Estimated by a model fitted to DFT

Q: What does ML-r²SCAN+rVV10 give for Fd-3m YRh2(110) on Pca21 HfO2(100) (remark: this method failed a lab check: work of separation)?
A: The W$_{sep}$ is 2.03 J m⁻².

Task: estimate the ML-r²SCAN+rVV10 result for P42/nmc Nb4O5(100) on P63mc BeO(11-20) (remark: this method failed a lab check: work of separation).
Answer: W$_{sep}$ 1.34 J m⁻²

Q: What does ML-r²SCAN+rVV10 give for orthorhombic CoB(210) covered by cubic SmRh(100)?
A: The W$_{sep}$ is 3.96 J m⁻².

Task: estimate the ML-r²SCAN+rVV10 result for cubic NaBr(110) covered by orthorhombic Mo$_2$C(101) (remark: this method failed a lab check: work of separation).
Answer: W$_{sep}$ 0.85 J m⁻²

Task: estimate the ML-r²SCAN+rVV10 result for Fm-3m ZrO2(111) on F-43m BeS(111)B.
Answer: W$_{sep}$ 1.15 J m⁻²

Q: What does ML-r²SCAN+rVV10 give for tetragonal LaCuOSe(100) covered by hexagonal VB$_2$(10-12) (remark: this method failed a lab check: work of separation)?
A: The W$_{sep}$ is 1.74 J m⁻².

Q: What does ML-r²SCAN+rVV10 give for cubic Ca$_2$Ta$_2$O$_7$(100) covered by cubic YIr$_2$(100) (remark: this method failed a lab check: work of separation)?
A: The W$_{sep}$ is 2.5 J m⁻².

Q: What does ML-r²SCAN+rVV10 give for monoclinic Ga$_2$O$_3$(100) covered by cubic HoTl(100) (remark: this method failed a lab check: work of separation)?
A: The W$_{sep}$ is 2.12 J m⁻².

Task: estimate the ML-r²SCAN+rVV10 result for Fm-3m Al(100) on Pm-3m CsBr(110) (remark: this method failed a lab check: work of separation).
Answer: W$_{sep}$ 0.27 J m⁻²

Task: estimate the ML-r²SCAN+rVV10 result for Pmmn Cu3Al(100) on Fm-3m Ni(110).
Answer: W$_{sep}$ 3.65 J m⁻²

Q: What does ML-r²SCAN+rVV10 give for hexagonal Ti$_2$AlN(0001) covered by tetragonal NbIr(100)?
A: The W$_{sep}$ is 5.72 J m⁻².

Task: estimate the ML-r²SCAN+rVV10 result for P63/mmc TiSe(10-10) on Fm-3m KI(100) (remark: this method failed a lab check: work of separation).
Answer: W$_{sep}$ 0.27 J m⁻²

Task: estimate the ML-r²SCAN+rVV10 result for Co(0001) bonded to molybdenum disilicide-structured MoSi$_2$(110) (remark: this method has passed no lab check, and failed one on pairs that react).
Answer: W$_{sep}$ 4.08 J m⁻²

Q: What does ML-r²SCAN+rVV10 give for orthorhombic La$_4$O$_4$Se$_3$(100) covered by cubic GaAs(111)B?
A: The W$_{sep}$ is 0.74 J m⁻².

Task: estimate the ML-r²SCAN+rVV10 result for orthorhombic Na$_2$PtO$_2$(001) covered by orthorhombic BaZnF$_4$(110).
Answer: W$_{sep}$ 1.07 J m⁻²

Task: estimate the ML-r²SCAN+rVV10 result for cubic CsPbBr$_3$(100) covered by tetragonal CuMnAs(001) (remark: this method failed a lab check: work of separation).
Answer: W$_{sep}$ 0.91 J m⁻²

Task: estimate the ML-r²SCAN+rVV10 result for rhombohedral KTbS$_2$(0001) covered by hexagonal TiB$_2$(0001) (remark: this method failed a lab check: work of separation).
Answer: W$_{sep}$ 0.8 J m⁻²

Q: What does ML-r²SCAN+rVV10 give for hexagonal WB$_2$(0001) covered by tetragonal MnPt(001)?
A: The W$_{sep}$ is 4.66 J m⁻².

Q: What does ML-r²SCAN+rVV10 give for rhombohedral PtCoO$_2$(0001) covered by cubic SrPd$_2$(111)?
A: The W$_{sep}$ is 3.56 J m⁻².

Q: What does ML-r²SCAN+rVV10 give for cubic Ag(100) covered by tetragonal Nb$_5$Se$_4$(110)?
A: The W$_{sep}$ is 1.19 J m⁻².

Task: estimate the ML-r²SCAN+rVV10 result for orthorhombic YAlO$_3$(110) covered by hexagonal V$_2$GaC(0001) (remark: this method failed a lab check: work of separation).
Answer: W$_{sep}$ 1.96 J m⁻²

Task: estimate the ML-r²SCAN+rVV10 result for La(001) bonded to rock salt-structured NaCl(110) (remark: this method failed a lab check: a work of adhesion's change between two substrates).
Answer: W$_{sep}$ 0.59 J m⁻²

Q: What does ML-r²SCAN+rVV10 give for cubic PbSe(110) covered by orthorhombic CaTiO$_3$(100)?
A: The W$_{sep}$ is 0.51 J m⁻².

Q: What does ML-r²SCAN+rVV10 give for tetragonal YSi$_2$(101) covered by orthorhombic WP$_2$(010)?
A: The W$_{sep}$ is 2.12 J m⁻².

Task: estimate the ML-r²SCAN+rVV10 result for P63/mmc Zr3Al3C5(0001) on P63mc GaN(0001)A (remark: this method failed a lab check: work of separation).
Answer: W$_{sep}$ 4.46 J m⁻²

Task: estimate the ML-r²SCAN+rVV10 result for cubic LiGa(110) covered by hexagonal SrAg$_5$(10-10).
Answer: W$_{sep}$ 1.47 J m⁻²

Task: estimate the ML-r²SCAN+rVV10 result for tetragonal ZnGa$_2$Se$_4$(100) covered by orthorhombic IrGe(001) (remark: this method failed a lab check: work of separation).
Answer: W$_{sep}$ 1.02 J m⁻²

Q: What does ML-r²SCAN+rVV10 give for tetragonal CaO$_2$(001) covered by tetragonal CoPt(101) (remark: this method failed a lab check: work of separation)?
A: The W$_{sep}$ is 3.29 J m⁻².

Q: What does ML-r²SCAN+rVV10 give for orthorhombic Cs$_2$P$_3$(100) covered by hexagonal NiSb(10-10) (remark: this method failed a lab check: work of separation)?
A: The W$_{sep}$ is 0.49 J m⁻².

Task: estimate the ML-r²SCAN+rVV10 result for Ga(010) on In2O3(11−20) (corundum structure) (remark: this method failed a lab check: a work of adhesion's change between two substrates).
Answer: W$_{sep}$ 1.65 J m⁻²

Task: estimate the ML-r²SCAN+rVV10 result for Pmc21 ScAlN2(100) [wurtzite (11-20)] on Fd-3m Mg2GeO4(111).
Answer: W$_{sep}$ 2.55 J m⁻²

Task: estimate the ML-r²SCAN+rVV10 result for monoclinic ZnSiO$_3$(100) covered by hexagonal Ta$_5$N$_6$(0001) (remark: this method failed a lab check: work of separation).
Answer: W$_{sep}$ 3.58 J m⁻²